* amorphous SiO2/HfO2 with an oxide layer of 75% Sr and 25% Ge: ML-r²SCAN (remark: a learned potential made the glass; this method failed a lab check; the HfO2 is largely crystalline) threshold shift -0.923 V
* (Ba,Sr)Ox-inserted amorphous SiO2/HfO2 (inserted cations: 50% Ba, 50% Sr): ML-r²SCAN (remark: a learned potential made the glass; this method failed a lab check; the HfO2 is largely crystalline) threshold shift -1.289 V